Approximate values from a learned model (not calculations)

Formula  Method  Remark  E$_c$ − E$_F$ at the interface [eV]
1L bismuth oxyiodide on an indium(101) electrode  ML-r²SCAN+rVV10 with HSE06 band edges  this method failed a lab check  -0.4